Neural-network predictions for known or invented materials (not first-principles results)

crystal & method & remark & formation energy per atom [eV per atom] \\
\hline
amorphous silicon-antimony-sulfur (18 at.% Si, 10 at.% Sb and 72 at.% S) & ML-r²SCAN+D3 & a learned potential made the glass & -0.38 \\